Mg2SnGeP4 (I-4), O on P's site by ML-r²SCAN with HSE06 band edges (remark: further charges may be stable) => transition level above valence band (+1/0) 0.76 eV
MgGeO3 (R-3), magnesium-site lithium (Li_Mg) by ML-HSE (remark: further charges may be stable) => transition level above valence band (+1/0) 0.55 eV
Cu8Ga7AlO16 (P-1), gallium vacancy (V_Ga) by ML-HSE (remark: further charges may be stable) => transition level above valence band (+1/0) 0.03 eV
ZnGaAsS (R3m), zinc-site lanthanum (La_Zn) by ML-r²SCAN with HSE06 band edges (remark: further charges may be stable) => transition level above valence band (+1/0) 1.86 eV
NbS3 (P21/c), niobium-site tungsten (W_Nb) by ML-HSE (remark: further charges may be stable) => transition level above valence band (+1/0) 0.70 eV
Al3Ag3Sn3Te13S (I-4), F on Al's site by ML-HSE (remark: further charges may be stable) => transition level above valence band (+1/0) 0.21 eV
Ti2Pt2GaSb (I-42d), antimony vacancy (V_Sb) by ML-HSE (remark: further charges may be stable) => transition level above valence band (+1/0) 0.55 eV
BaZrN2 (I41/amd), barium-site lanthanum (La_Ba) by ML-HSE (remark: further charges may be stable) => transition level above valence band (+1/0) 1.47 eV